{"formula": "NaCa2ScO4", "sg": "I4/mmm", "case": "O vacancy", "xc": "ML-r2SCAN with HSE06 band edges", "remark": "further charges may be stable", "ε(+1/0) − E_v [eV]": 4.05}
{"formula": "monolayer arsenene on NiSi2(110)", "xc": "ML-r2SCAN+rVV10 with HSE06 band edges", "remark": "this method failed a lab check", "n-SBH [eV]": 0.68}
{"formula": "amorphous Si-H-C-N (20 at.% H, 17 at.% C and 9 at.% N, balance Si, 2.240 g/cm3)", "xc": "ML-r2SCAN meta-GGA", "remark": "a learned potential made the glass", "static dielectric constant": 11.7}
{"formula": "interface between Ti₃Al and a-HfO₂, interfacial oxygen 4.5 nm⁻²", "xc": "ML-r2SCAN meta-GGA", "remark": "a learned potential made the glass; this method failed a lab check", "eWF [eV]": 3.68}
{"formula": "BaCaW₂O₈", "sg": "No. 119", "xc": "ML-HSE06 hybrid DFT", "predicted bandgap energy [eV]": 6.09}
{"formula": "MgRh₅Al₂", "sg": "No. 139", "xc": "ML-r2SCAN meta-GGA", "shear modulus [GPa]": 97}
{"formula": "amorphous Si9Ge9Ga5Te77", "xc": "an ML model of a learned potential", "density (d) [g/cm3]": 5.13}
{"formula": "amorphous SiO₂–HfO₂ dielectric stack incorporating a layer of Be–Ba–O with cation fractions of 75% Be and 25% Ba", "xc": "ML-r2SCAN meta-GGA", "remark": "a learned potential made the glass; this method failed a lab check; the HfO2 is largely crystalline", "ΔV_th [V]": -0.417}
{"formula": "SrTi6Be2O15", "sg": "P3m1", "xc": "ML-r2SCAN meta-GGA", "remark": "without LO-TO splitting", "maximum zone-center phonon frequency (no LO-TO splitting) [cm-1]": 961}
{"formula": "Tb₆Ta₃C₆S₂Br", "sg": "No. 194", "case": "(0001)-oriented surface", "xc": "ML-r2SCAN meta-GGA", "electron work function [eV]": 4.01}
{"formula": "Nb₃Co", "sg": "No. 223", "case": "(221)-oriented surface", "xc": "ML-r2SCAN meta-GGA", "electron work function [eV]": 3.79}
{"formula": "SrSiAsP", "sg": "No. 9", "xc": "ML-r2SCAN meta-GGA", "ε(0)": 16.1}